Within ML-r²SCAN+rVV10, amorphous Ta0.7Ti0.3O0.96N0.92 (remark: a learned potential made the glass) is found to have a Young's modulus of 144 GPa.
Within ML-DFT-r2SCAN, amorphous Ta34Fe22Ir22B22 (remark: a learned potential made the glass; the modulus is about 15% above a fully relaxed glass's) is found to have a Young's modulus of 192 GPa.
Within ML-r²SCAN+rVV10, amorphous As58Se33Te9 (remark: a learned potential made the glass) is found to have a Young's modulus of 18.1 GPa.
amorphous Ca47Se23Si20Sb10 was studied in ML-r²SCAN+rVV10 (remark: a learned potential made the glass), where its Young's modulus equals 42.1 GPa.
amorphous SiO2-HfO2-SrO (molar ratio 49:36:15) was studied in ML-r²SCAN+rVV10 (remark: a learned potential made the glass), where its Young's modulus equals 82 GPa.
Within ML-r²SCAN+rVV10, amorphous Te37Se37Sn26 (remark: a learned potential made the glass) is found to have a Young's modulus of 21.6 GPa.
Within ML-r²SCAN+rVV10, amorphous Si0.74B0.26O1.55N0.21 (remark: a learned potential made the glass) is found to have a Young's modulus of 66 GPa.
Within ML-r²SCAN+rVV10, amorphous Sb47Se45Sn8 (remark: a learned potential made the glass) is found to have a Young's modulus of 24.5 GPa.
Si-Al-Zr-O-N glass (cation ratio Si:Al:Zr = 63:23:14, N/(N+O) = 0.23) was studied in ML-r²SCAN+rVV10 (remark: a learned potential made the glass), where its Young's modulus equals 118 GPa.
Within ML-r²SCAN+rVV10, amorphous Sn51Ga32Zn17 oxide (remark: a learned potential made the glass) is found to have a Young's modulus of 124 GPa.
Within ML-r²SCAN+rVV10, amorphous Ni61Ti39 oxynitride with 51% N (remark: a learned potential made the glass) is found to have a Young's modulus of 132 GPa.
amorphous Sn51In25Al18Ga6 oxide was studied in ML-r²SCAN+rVV10 (remark: a learned potential made the glass), where its Young's modulus equals 128 GPa.
amorphous ZrO2-HfO2-TiO2 (molar ratio 49:38:13) was studied in ML-r²SCAN+rVV10 (remark: a learned potential made the glass), where its Young's modulus equals 141 GPa.
Within ML-r²SCAN+rVV10, amorphous Sn61Al36W3 oxide (remark: a learned potential made the glass) is found to have a Young's modulus of 141 GPa.
amorphous Se33Si27Ge20Te20 was studied in ML-r²SCAN+rVV10 (remark: a learned potential made the glass), where its Young's modulus equals 24.7 GPa.
Within ML-r²SCAN+rVV10, amorphous Te68S17Ge9Si6 (remark: a learned potential made the glass) is found to have a Young's modulus of 18.2 GPa.
Within ML-r²SCAN+rVV10, amorphous C51H23Si26 (1.772 g/cc) (remark: a learned potential made the glass) is found to have a Young's modulus of 96 GPa.
amorphous S64Ge23Te13 was studied in ML-r²SCAN+rVV10 (remark: a learned potential made the glass), where its Young's modulus equals 13.8 GPa.
amorphous SiO2-SnO2 (molar ratio 74:26) was studied in ML-r²SCAN+rVV10 (remark: a learned potential made the glass), where its Young's modulus equals 68 GPa.
Within ML-r²SCAN+rVV10, amorphous Si46Al36Mg10P8 oxide (remark: a learned potential made the glass) is found to have a Young's modulus of 84 GPa.
amorphous TiO2-Li2O-ZrO2-SiO2 (molar ratio 73.4:6.4:10.6:9.6) was studied in ML-r²SCAN+rVV10 (remark: a learned potential made the glass), where its Young's modulus equals 113 GPa.
Within ML-r²SCAN+rVV10, amorphous C96Ta4 at 2.033 g/cm³ (remark: a learned potential made the glass) is found to have a Young's modulus of 223 GPa.
Within ML-r²SCAN+rVV10, amorphous SnO2-Al2O3-WO3-In2O3 (molar ratio 49.4:15.8:24.1:10.8) (remark: a learned potential made the glass) is found to have a Young's modulus of 108 GPa.
amorphous Al0.29Hf0.27Sr0.27Si0.17O1.13N0.3 was studied in ML-r²SCAN+rVV10 (remark: a learned potential made the glass), where its Young's modulus equals 102 GPa.
amorphous Ta2O5-La2O3-Nb2O5-HfO2 (molar ratio 46.3:23.1:15.7:14.8) was studied in ML-r²SCAN+rVV10 (remark: a learned potential made the glass), where its Young's modulus equals 87 GPa.
Within ML-r²SCAN+rVV10, amorphous Hf9S91 (remark: a learned potential made the glass) is found to have a Young's modulus of 13.1 GPa.
amorphous Hf0.81Al0.11Mg0.08O1.38N0.32 was studied in ML-r²SCAN+rVV10 (remark: a learned potential made the glass), where its Young's modulus equals 157 GPa.
Within ML-r²SCAN+rVV10, Nb78B22 glass (2.901 g/cc) (remark: a learned potential made the glass) is found to have a Young's modulus of 228 GPa.
amorphous Nb2O5-WO3-GeO2 (molar ratio 29:45.2:25.8) was studied in ML-r²SCAN+rVV10 (remark: a learned potential made the glass), where its Young's modulus equals 43.9 GPa.
amorphous Al0.49La0.34Hf0.17O0.91N0.45 was studied in ML-r²SCAN+rVV10 (remark: a learned potential made the glass), where its Young's modulus equals 115 GPa.
Within ML-r²SCAN+rVV10, amorphous SiO2-TiO2-HfO2 (molar ratio 63:31:6) (remark: a learned potential made the glass) is found to have a Young's modulus of 69 GPa.
Within ML-r²SCAN+rVV10, amorphous Si38Se49Te13 (remark: a learned potential made the glass) is found to have a Young's modulus of 16.6 GPa.